# Approximate values from a learned model for possibly hypothetical materials (not calculations)

We ran ML-r2SCAN and r2SCAN+rVV10 on SrZnGeSe4 in Ama2 and found that its static dielectric constant is 9.8.

When the a-Al<sub>0.7</sub>Hf<sub>0.3</sub>O<sub>1.41</sub>N<sub>0.16</sub>/Si heterojunction is calculated with ML-r2SCAN with hybrid band edges (remark: a learned potential made the glass; this method failed a lab check), the electron tunneling barrier is 1.44 eV.

We ran ML-DFT (r2SCAN) on Zr<sub>4</sub>Ti<sub>2</sub>Nb<sub>2</sub>Fe in #164 and found that its heat of formation is 0.07 eV atom⁻¹.

When Y<sub>2</sub>BaO<sub>4</sub> in #62 is calculated with ML-DFT (r2SCAN), the static dielectric constant is 18.6.

When SrTi2O5 in Pmmn is calculated with ML-DFT (r2SCAN) (remark: without LO-TO splitting), the highest Γ-point phonon frequency is 904 cm-1.

We ran ML-r2SCAN with HSE06 band edges on Sb<sub>O</sub> in AgGaO<sub>2</sub> (silver gallate) in #166 (at the chemical potential limit most favorable to the defect) (remark: further charges may be stable) and found that its formation energy with the Fermi level at midgap is 7.01 eV.

When Ca<sub>3</sub>In<sub>4</sub>Ga<sub>2</sub>SiO<sub>14</sub> in #11 is calculated with ML-r2SCAN, quasi-harmonic to first order, the mean linear thermal expansion coefficient at 300 K from r2SCAN is 7.9 ×10⁻⁶ K⁻¹.

When Ca<sub>2</sub>Rh<sub>3</sub>P<sub>3</sub> in #71 is calculated with ML-DFT (r2SCAN), the unscreened plasma frequency is 2.99 eV.

We ran ML-r2SCAN+rVV10 with HSE06 band edges on Al<sub>i</sub> in TlAl<sub>3</sub>Sb<sub>4</sub> in #215 (remark: further charges may be stable) and found that its E(+/0) - E<sub>VBM</sub> is 0.98 eV.

We ran ML-r2SCAN+rVV10 with HSE06 band edges on P63/mmc Ti(10-10) on F-43m BP(111)B (remark: this method failed a lab check) and found that its Schottky barrier Φ<sub>n</sub> is 0.80 eV.

When RhTiHgSe4 in Cm is calculated with ML-DFT (r2SCAN), the modulus of rigidity is 19.0 GPa.

When CeScFe<sub>9</sub>O<sub>13</sub> in #2 is calculated with ML-r2SCAN+U, the heat of formation is -2.02 eV atom⁻¹.

When tetragonal XeF<sub>2</sub>(211) grown on tetragonal SnF<sub>4</sub>(001) is calculated with ML-r2SCAN+rVV10 (remark: this method failed a lab check), the interfacial work of separation is 0.15 J m-2.

We ran ML-r2SCAN with HSE06's shift on amorphous 39.2Al<sub>2</sub>O<sub>3</sub>–46.2SiO<sub>2</sub>–14.6In<sub>2</sub>O<sub>3</sub> (mol%) (remark: a learned potential made the glass; this method failed a lab check) and found that its estimated Tauc-plot optical bandgap is 4.35 eV.

We ran ML-DFT (r2SCAN) on Pb on ZnO(000-1) and found that its interfacial energy is 0.80 J m-2.

When Li on Cd's site in AgCuCdGeSe4 in I-4 is calculated with ML-DD-RSH-CAM (remark: further charges may be stable), the E(+/0) - E<sub>VBM</sub> is 0.01 eV.

We ran ML-r2SCAN+rVV10 with HSE06 band edges on rhombohedral MgTiO<sub>3</sub>(0001) with a delafossite PtCoO<sub>2</sub>(0001) overlayer, lattice match 3 (remark: this method failed a lab check) and found that its Schottky barrier Φ<sub>n</sub> is 0.47 eV.

We ran ML-DFT (r2SCAN) on a pair of O_Dy and Dy_O antisite defects in M-dysprosium orthoniobate (charge: 0) and found that its ΔE for site exchange of a nearby atom pair is 10.02 eV.

We ran ML-DFT (r2SCAN) on ReMg on amorphous HfSiO4 (remark: a learned potential made the glass) and found that its unrelaxed W<sub>ad</sub> is 1.56 J m-2.

When the (10-11) surface of Li<sub>2</sub>Ti(OH)<sub>6</sub> in #148 (from the bulk band edges) is calculated with ML-r2SCAN+rVV10, the IP is 6.33 eV.

We ran ML-DFT (r2SCAN) on NaLaGa4S8 in C2/m and found that its hole effective mass is 1.52 m0.

We ran ML-r2SCAN+rVV10 on Im-3m Na(110) on I41/amd Mo2N(001), fit 3 (remark: this method failed a lab check) and found that its interfacial work of separation is 1.14 J m-2.

We ran ML-r2SCAN+rVV10 on Sc<sub>5</sub>GaTe<sub>4</sub> in #12 and found that its modulus of rigidity is 39.9 GPa.

We ran ML-DFT (r2SCAN) on Sn<sub>2</sub>AuIn<sub>8</sub> in #123 and found that its unscreened plasma frequency is 6.84 eV.